Provenance: each value below was estimated by a machine-learned model emulating the named method, and none was calculated or measured. Some random noise has been added.

ML-predicted HSE06 predicts the association energy (positive if bound) for neutral pair from neutral constituents for a complex of a substitutional Fe impurity at the Hf site and an interstitial S atom in o-hafnia (#29) to be 3.86 eV.
Density functional theory with ML-predicted r2SCAN puts the relaxed work of adhesion for AlF3(01-12) coated with TiN(001), with 12.5 atoms/nm² of carbon at the boundary (remark: not checked against measurements) at 0.20 J/m^2.
ML-predicted HSE06 puts the binding energy of the complex (neutral defects, energy cost of separating the pair) for the (Nbᵢ–Taᵢ) defect complex in baddeleyite (ZrO₂) at about 0.4 eV.
Density functional theory with ML-predicted r2SCAN puts the relaxed work of adhesion for the interface between Pd(111) and polar orthorhombic hafnia-structured ZrO2(110) containing 13.5 atoms of hydrogen per square nanometre (remark: not checked against measurements) at 0.6 J/m^2.
What does ML-predicted r2SCAN give for the dopant segregation energy (positive if the dopant prefers the semiconductor interior to every interface site) of interstitial silver at the plane of contact between Ir2Si and Si(111) (remark: an idealized interface)? -2.94 eV.
The table lists the ML-predicted r²SCAN+rVV10 relaxed adhesion energy (work per area to split the interface, minimized over which surface keeps the impurity) for Cd(0001) on Ti2N(110) with a sheet density of 3.6e14 chlorine atoms per cm² trapped beneath the film (remark: this method has passed no lab check, and failed one on pairs that react) as about 1.2 J/m^2.
